Output of a DFT surrogate for known or invented materials (not simulated directly)

ML-r²SCAN run on trigonal CaLaSc₃Pt₄ [P3, No. 143] finished: plasma frequency = 2.06 eV
ML-r2SCAN+U run on monoclinic Cr₂ZrTaO₈ [C2/m, No. 12] finished: plasma frequency = 1.14 eV
ML-r²SCAN run on tetragonal Er₃Ga₂ [I4/mcm, No. 140] finished: plasma frequency = 1.90 eV
ML-r²SCAN run on triclinic GdNi₁₆Ge₁₁ [P1, No. 1] finished: plasma frequency = 2.20 eV
ML-r²SCAN run on tetragonal Y₂AlZn₂GaPt₄ [P4̄m2, No. 115] finished: plasma frequency = 4.93 eV
ML-r²SCAN run on TmTiCu2Ge2 [P2/m] finished: plasma frequency = 2.71 eV
ML-r²SCAN run on V12AuSi3 [Pmmm] finished: plasma frequency = 2.16 eV
ML-r²SCAN run on tetragonal Co₆Pd₆RuRh₂ [P4/mbm, No. 127] finished: plasma frequency = 4.81 eV
ML-r2SCAN+rVV10 run on trigonal HfBeAs₂ [P3m1, No. 156] finished: plasma frequency = 1.92 eV
ML-r²SCAN run on CeNb3Zn4 [P4/mmm] finished: plasma frequency = 2.50 eV
ML-r²SCAN run on orthorhombic ScCo₂Si₄ [Pnma, No. 62] finished: plasma frequency = 3.03 eV
ML-r²SCAN run on Na8MnCu2Sn [R3m] finished: plasma frequency = 2.80 eV